Output of a DFT surrogate for materials that may not exist (not calculations):

With ML-r²SCANh, we obtain for Sr3TiO5 in I4/mcm a formation enthalpy of -3.2 eV atom⁻¹. With ML-r²SCAN, we obtain for BBa₂InO₅ in I4₁/acd, No. 142 an electron effective mass of 0.5 mₑ. With ML-r²SCAN+rVV10, we obtain for B₀.₄₆₃C₀.₅₃₇:H glass (5 at.% H, ρ = 2.732 g/cm³) (remark: a learned potential made the glass) a formation energy per atom of 0.4 eV atom⁻¹. Calculations on Pd(111)/MoS₂ monolayer with ML-r²SCAN+rVV10 with HSE06 band edges (remark: this method failed a lab check) yield an n-SBH of 0.9 eV. With ML-r²SCAN, we obtain for CoPd₂Pt₈ in C2/m, No. 12 a plasma energy ħω_p of 4.4 eV. With ML-r²SCAN+rVV10, we obtain for B(101̄1)/Ba₂TiSi₂O₈(100) (remark: this method failed a lab check) a work of separation W_sep of 1.8 J m⁻². Calculations on a-Al₂O₃ covered by In, interfacial oxygen 4.5 nm⁻² with ML-r²SCAN (remark: a learned potential made the glass; this method failed a lab check) yield an effective gate work function φm,eff of 4.8 eV. Calculations on an Ag(001)/Pd₂Si(0001) (Fe2P type) stack with ML-r²SCAN+rVV10 (remark: this method failed a lab check) yield a work of separation W_sep of 2.3 J m⁻². With ML-HSE06 + SOC, we obtain for the InₓGa₁₋ₓAs (x = 0.25)/InₓAl₁₋ₓAs (x = 0.1875) interface, coherently strained to (110)-oriented AlAs₀.₅₅Sb₀.₄₅ (remark: this method failed a lab check) a conduction band offset of In₀.₁₈₇₅Al₀.₈₁₂₅As with respect to In₀.₂₅Ga₀.₇₅As of 0.8 eV. With ML-r²SCAN+rVV10 with HSE06 band edges, we obtain for an Ag(111)/MgWO₄(010) (wolframite type) stack an n-SBH of 1.0 eV. Calculations on P-3m1 Ge2Sb2Te5(0001) on Fm-3m TmN(100) with ML-r²SCAN+rVV10 with HSE06 band edges (remark: 4f levels left out) yield a valence band offset of Ge₂Sb₂Te₅ with respect to TmN of 0.0 eV. With ML-DD-r²SCANH with spin-orbit coupling, we obtain for AlLa₂S₆Sc in P2₁/c, No. 14 a predicted E_gap of 3.1 eV. Calculations on amorphous Ge24Se59S17 with ML-r²SCAN (remark: a learned potential made the glass) yield a static relative permittivity of 7.0. With ML-r²SCAN, we obtain for selenium dissolved at low concentration in Al in Fm3̄m, No. 225 a solution energy relative to the elemental solute of 1.0 eV. Calculations on Ba_K in KMg₄Se₆Y in P3̄m1, No. 164 (growth conditions most conducive to defect formation) with ML-r²SCAN with HSE06 band edges (remark: further charges may be stable) yield an E_form (EF at midgap) of -0.6 eV. Calculations on Pt(110)/SrSe(100) with ML-r²SCAN+rVV10 (remark: this method failed a lab check) yield a work of separation W_sep of 1.7 J m⁻². Calculations on GePd₇Sb₂ in I4/mmm, No. 139 with ML-PBEsol + SOC yield a bulk resistivity at room temperature of 17 μΩ·cm. With ML-r²SCAN+rVV10 on a learned potential's paths, we obtain for europium vacancy diffusion in Cl₆Eu₄O in P6₃mc, No. 186 (ion charge: 2, path: the easiest) an activation energy for migration of 1.7 eV. Calculations on CoSc2SnO6 in R3 with ML-HSE yield a high-frequency relative permittivity of 4.1. With ML-r²SCAN on a learned potential's paths, we obtain for strontium vacancy diffusion in O₁₅Sr₅Ta₄ in P3̄m1, No. 164 (ion charge: 2, path: the easiest) an activation energy for migration of 0.8 eV. With ML-r²SCAN, we obtain for CoSc on amorphous SiO2 (remark: a learned potential made the glass) a work of separation W_sep without relaxation of 2.5 J m⁻². With ML-r²SCAN, we obtain for LiS₂Sc(011̄8) surface in R3̄m, No. 166 a surface formation energy of 0.5 J m⁻². With ML-r²SCAN, we obtain for Mn₅Sb₂Zn in I4/mcm, No. 140 a direction-averaged coefficient of linear thermal expansion (CLTE) at 300 K of 21 ppm/K. Calculations on Au₆In₁₅Sr₄Y₈ in P3̄, No. 147 with ML-r²SCAN yield a shear modulus G of 31 GPa. Calculations on PbInYOx glass (Pb:In:Y = 38:37:25) with ML-r²SCAN (remark: a learned potential made the glass) yield a static relative permittivity of 18. With ML-r²SCAN+rVV10 with HSE06 band edges, we obtain for the ZrTe₂(0001)/InSb(110) interface (remark: this method failed a lab check) an n-SBH of 0.2 eV. With ML-r²SCAN, we obtain for Al₂GaSc₄Zn in R3̄m, No. 166 a bulk resistivity at room temperature of 26 μΩ·cm. With ML-r²SCAN, we obtain for Ge₂O₁₁PbSr₃Ti in P1̄, No. 2 a predicted E_gap of 2.3 eV. With an ML model of the study of a defect (r²SCAN+rVV10, against HSE06's band edges), we obtain for Sb_Te in As₄GeTe₇ in P3̄m1, No. 164 (remark: further charges may be stable) a mid-gap defect formation energy in the most favourable chemical-potential limit of 0.2 eV. Calculations on the (011) surface of NbS3 in P21/c (from the bulk band edges) with ML-r²SCAN+rVV10 yield an ionisation energy of 4.8 eV. With ML-r²SCAN, we obtain for Mg₂Y₃Zr in R3, No. 146 a plasma energy ħω_p of 1.9 eV. Calculations on Si vacancy in SrSi4O9 in P-6c2 with ML-r²SCAN with HSE06 band edges (remark: further charges may be stable) yield a (0/−) level relative to the valence band maximum of 2.2 eV.